Calculated results with some random noise added

Compound; Space group; Case; Functional; Remark; Result
IGZO (InGaZnO4); P2/m; F–Mg defect pair (F_i–Mg_Zn), ordered alloy; approximate HSE06 hybrid DFT; Mg_Zn–F_i can rearrange into a lower defect; transition level above valence band (0/-1) 0.42 eV
wurtzite gallium nitride; P63mc; vacancy–In defect pair (V_Ga–In_Ga); approximate HSE06 hybrid DFT; In_Ga–v_Ga can rearrange into a lower defect; transition level above valence band (-2/-3) 2.42 eV
monoclinic HfO2; P21/c; Sr on Hf's site next to interstitial F; approximate HSE06 hybrid DFT; "Sr_Hf–F_i(-1) can rearrange into a lower defect; the host may rearrange around Sr_Hf–F_i(-1); Sr_Hf–F_i can rearrange into a lower defect"; transition level above valence band (-1/-3) 2.03 eV
boron nitride (BN); F-43m; vacancy–C defect pair (V_B–C_N); approximate HSE06 hybrid DFT; "C_N–v_B(-3) may not be converged; C_N–v_B can rearrange into a lower defect"; transition level above valence band (-2/-3) 4.76 eV
4H-SiC; P63mc; Al on Si's site next to Mg on Si's site; approximate HSE06 hybrid DFT; -; transition level above valence band (-1/-2) 1.29 eV
monoclinic zirconia; P21/c; F–F defect pair (F_O–F_O); approximate HSE06 hybrid DFT; -; transition level above valence band (+2/+1) 4.82 eV
alpha-alumina; -; Zr–C defect pair (Zr_Al–C_Al); approximate HSE06 hybrid DFT; "C_Al–Zr_Al(-3) has rearranged away from the named sites; the host may rearrange around C_Al–Zr_Al(-3); C_Al–Zr_Al(-4) has rearranged away from the named sites; the host may rearrange around C_Al–Zr_Al(-4)"; transition level above valence band (-3/-4) 6.16 eV
ordered Hf0.5Zr0.5O2; Pc; Ti–Al defect pair (Ti_Hf–Al_Hf), ordered alloy; approximate HSE06 hybrid DFT; Al_Hf–Ti_Hf can rearrange into a lower defect; transition level above valence band (-2/-3) 5.59 eV